Machine-learning estimates, not calculations

| compound | space group | system | functional | remark | result |
|---|---|---|---|---|---|
| BN | F-43m, #216 | P-Be pair (P_B–Be_i) | ML-HSE06 | - | binding energy (positive if they attract) (P_B(-2) + Be_i(0) → P_B–Be_i(-2)) 2.78 eV |
| α-quartz SiO2 | P3221 | Ca on Si's site next to interstitial Na | surrogate HSE06 | - | binding energy (positive if they attract) (Fermi level at the conduction band's bottom) 0.63 eV |
| wurtzite AlN | P63mc, #186 | Be-Sn pair (Be_Al–Sn_Al) | estimated HSE06 | - | binding energy (positive if they attract) (Be_Al(-1) + Sn_Al(+1) → Be_Al–Sn_Al(0)) 0.7 eV |
| 2H-MoS2 | P63/mmc | N on S's site next to Sn on Mo's site | estimated HSE06 | shallow levels aren't counted | transition level above valence band (0/-1) 0.01 eV |
| alpha-Al2O3 | R-3c | C on Al's site next to O on Al's site | ML-HSE06 | shallow levels aren't counted | transition level below conduction band (+1/0) 4.84 eV |
| monoclinic HfO2 | P21/c | La on Hf's site next to P on Hf's site | estimated HSE06 | - | binding energy (positive if they attract) (La_Hf(0) + P_Hf(+1) → La_Hf–P_Hf(+1)) 1 eV |
| MgO | Fm-3m | Se on O's site next to interstitial F | surrogate HSE06 | - | binding energy (positive if they attract) (Se_O(+1) + F_i(0) → Se_O–F_i(+1)) 2.07 eV |
| orthorhombic NiSi | - | Cu–vacancy pair moving on the Si sublattice | ML-predicted r2SCAN | - | migration barrier 1.66 eV |
| zincblende GaP | F-43m, #216 | Ge-O pair (Ge_Ga–O_P) | ML-estimated HSE06 | shallow levels aren't counted | transition level above valence band (+2/0) 0.62 eV |
| 4H-SiC | - | As-Mg pair (As_Si–Mg_C) | estimated HSE06 | shallow levels aren't counted | transition level above valence band (+2/+1) 0.46 eV |
| ordered Hf0.5Zr0.5O2 | Pc, #7 | W-Zn pair (W_Hf–Zn_Zr), an ordered alloy | ML-HSE06 | - | binding energy (positive if they attract) (Fermi level at the conduction band's bottom) -0.93 eV |
| ZnGaInO4 | P2/m, #10 | Si-vacancy pair (Si_Ga–V_In), an ordered alloy | surrogate HSE06 | shallow levels aren't counted | transition level below conduction band (+2/+1) 2.95 eV |
| TiC | Fm-3m | Ga migration by the vacancy mechanism, rock-salt, on C's site, paired with a vacancy of C | ML-predicted r2SCAN | - | migration barrier 4.74 eV |
| m-ZrO2 | - | Mg-Zn pair (Mg_Zr–Zn_Zr) | ML-HSE06 | shallow levels aren't counted | transition level above valence band (-2/-4) 2.07 eV |
| zincblende ZnSe | - | interstitial As (As_i) diffusion, 1+ charge state | ML-predicted r2SCAN | - | migration barrier 0.58 eV |
| bcc Ta | - | Ba–vacancy pair moving on the Ta sublattice | estimated r2SCAN | - | migration barrier 1.45 eV |